Machine-learning estimates, not calculations

Crystal  Symmetry  System  Functional  Result
wurtzite GaN  -  Na at a Ga site next to a H_i interstitial  ML-HSE06  pair binding energy at total charge +1 1.41 eV
MgO  Fm-3m  lanthanum in place of one magnesium atom next to an extra, interstitial hydrogen atom  surrogate HSE06  binding energy (attraction positive) for La_Mg(+1) + H_i(-1) → La_Mg–H_i(0) 0.92 eV
3C-SiC  F-43m  Al_Si-O_i complex  ML-predicted HSE06  binding energy (positive if they attract) (Al_Si(-1) + O_i(+1) → Al_Si–O_i(0)) 1.04 eV
bixbyite Y2O3  -  Cl_i-H_i pair  surrogate HSE06  binding energy when E_F lies at the conduction band's bottom -0.04 eV
monoclinic ZrO2  P21/c  nearest-neighbor pair of a Ni interstitial and Se replacing an O atom  ML-predicted HSE06  energy lowering upon pairing, Se_O(0) + Ni_i(-1) → Se_O–Ni_i(-1) 0.58 eV
crystalline InGaZnO4, with Ga and Zn ordered in rows  -  Mg on In's site next to interstitial N  ML-estimated HSE06  binding energy (positive if they attract) (Mg_In(-1) + N_i(-1) → Mg_In–N_i(-2)) -0.28 eV
diamond (C)  -  Si on C's site next to interstitial C  surrogate HSE06  energy released by the reaction Si_C(0) + C_i(-1) → Si_C–C_i(-1) 2.11 eV
polar orthorhombic HfO2  Pca21  substitutional W on the Hf site as a nearest neighbour of the Sr_Hf substitutional defect  ML-estimated HSE06  neutral-state association energy 5.13 eV
beta-Ga2O3  C2/m  nearest-neighbour configuration of one W atom in place of a host Ga atom and Be substituting for Ga  estimated HSE06  binding energy when E_F lies at mid-gap 1.12 eV
zinc-blende InP  F-43m  aluminum at an indium site next to arsenic replacing an indium atom  ML-predicted HSE06  complex binding energy with E_F at the conduction band's bottom 0.07 eV
rutile SnO2  P42/mnm  Si_Sn-V_O pair  ML-predicted HSE06  pair binding energy (Si_Sn(0) + v_O(+2) → Si_Sn–v_O(+2)) 0.85 eV
hafnon (HfSiO4)  -  Na on Hf's site next to P on Si's site  ML-HSE06  pair binding energy at total charge -4 -0.33 eV
h-BN  -  complex of the Cu-on-B substitution and B at a site normally held by N at nearest-neighbour separation  ML-HSE06  binding energy associated with B_N(0) + Cu_B(0) → B_N–Cu_B(0) 3.81 eV
rutile GeO2  -  Ga_Ge substitution paired with Sc on the Ge site  ML-HSE06  complex binding energy, Ga_Ge(0) + Sc_Ge(+1) → Ga_Ge–Sc_Ge(+1) 0.68 eV
α-Al2O3  -  Ta_Al substitutional defect and interstitial Cu side by side  ML-estimated HSE06  binding energy for Ta_Al(+2) + Cu_i(+2) → Ta_Al–Cu_i(+4) -1.32 eV
anatase (TiO2)  -  first-neighbour pair formed by the Nb-on-Ti substitution and P on the Ti sublattice  ML-estimated HSE06  binding energy with the Fermi level at the host's own trapped hole's level 0.06 eV